Machine-learning estimates, not calculations

ML-predicted HSE06 predicts that migration of the Ba(C)–v(C) pair in 3C-CSi [F-43m] (+2 charge state) has a migration barrier of 5.79 eV.